Task: estimate the ML-r2SCAN with HSE06 band edges result for antisite Mg on the Zn sublattice (Mg_Zn) in orthorhombic MgZn2As2 (No. 62) (in the growth that favours it most) (remark: further charges may be stable).
Answer: formation energy with the Fermi level at midgap 0.19 eV